# Machine-learning estimates for materials that may not exist

formula, symmetry, theory, frequency of the strongest IR mode [cm^-1]
KMgH3, Fmmm, ML-r²SCAN, 649